Surrogate-model predictions for known or invented materials (not calculations).

Calculations on Ti4SnC3 (P63/mmc) with ML-r2SCAN yield a phonon-limited resistivity at 300 K of 17.4 μΩ cm. With ML-r2SCAN+rVV10, we obtain for the BiOI monolayer/V(110) interface a unrelaxed work of separation of 1.01 J/m². With ML-r2SCAN+rVV10, we obtain for Ag2MgSiSe4 (C2/c, monoclinic) a bulk modulus of 50.1 GPa. Calculations on the PdSe2 monolayer/Pt(100) interface with ML-r2SCAN+rVV10 with HSE06 band edges (remark: this method failed a lab check) yield an electron barrier of 0.96 eV. With ML-r2SCAN+U, we obtain for CaVFe2As2O11 (C2/c) an energy of formation of -1.99 eV/atom. With ML-r2SCAN, we obtain for a largely disordered Hf3Be/Al2O3 gate stack, with 7 interfacial O atoms per nm² (remark: a learned potential made the glass; this method failed a lab check) an effective work function of 3.40 eV. With ML-r2SCAN, we obtain for Hf2PdW3(02-21) (R-3m, rhombohedral) a work function of 4.07 eV. With ML-DD-RSH-CAM, we obtain for the point defect Cl_P in ZnP2 (P21/c, monoclinic) (remark: further charges may be stable) a transition level above valence band (+1/0) of 0.42 eV.